Estimates for ideal, clean interfaces

{"formula": "cubic ZrIr3(111) on orthorhombic Rb2S5(001)", "xc": "surrogate r2SCAN+rVV10", "remark": "this method failed a lab check: work of separation", "work of separation (WoS) [J/m2]": 2.07}
{"formula": "cubic Au(100) on rhombohedral LiCoO2(10-14)", "xc": "surrogate r2SCAN+rVV10", "remark": "this method failed a lab check: work of separation", "work of separation (WoS) [J/m2]": 1.08}
{"formula": "Pt(111)/HfSi(111) (FeB type) stack", "xc": "surrogate r2SCAN+rVV10", "remark": "this method has passed no lab check, and failed one on pairs that react", "interfacial cleavage energy [J/m2]": 4.49}
{"formula": "Im-3m Mo(110) on Fm-3m NaI(100)", "xc": "surrogate r2SCAN+rVV10", "remark": "this method failed a lab check: work of separation", "work of separation (WoS) [J/m2]": 0.65}
{"formula": "TaN(10-10) [P-6m2] on orthorhombic Zn2SnO4(001) [spinel (100)]", "xc": "surrogate r2SCAN+rVV10", "remark": "this method failed a lab check: work of separation", "work of separation (WoS) [J/m2]": 1.8}
{"formula": "hexagonal LaGa2(0001) on tetragonal CuAl2(110)", "xc": "surrogate r2SCAN+rVV10", "work of separation (WoS) [J/m2]": 2.31}
{"formula": "tetragonal Sn(100) on cubic Au(100)", "xc": "surrogate r2SCAN+rVV10", "work of separation (WoS) [J/m2]": 1.89}
{"formula": "monoclinic ZrSe3(001) on cubic CuI(110)", "xc": "surrogate r2SCAN+rVV10", "work of separation (WoS) [J/m2]": 0.21}
{"formula": "Pnma ZrPtGe(001) on Pm-3m ScPd3(100)", "xc": "surrogate r2SCAN+rVV10", "work of separation (WoS) [J/m2]": 3.36}
{"formula": "cubic ThGe(100) on orthorhombic KAuO2(010)", "xc": "surrogate r2SCAN+rVV10", "remark": "this method failed a lab check: work of separation", "work of separation (WoS) [J/m2]": 0.28}
{"formula": "hexagonal Lu(0001) on tetragonal Pt2Si(101)", "xc": "surrogate r2SCAN+rVV10", "work of separation (WoS) [J/m2]": 3.93}
{"formula": "cubic NbRh3(110) on hexagonal LaZn5(0001)", "xc": "surrogate r2SCAN+rVV10", "work of separation (WoS) [J/m2]": 3.92}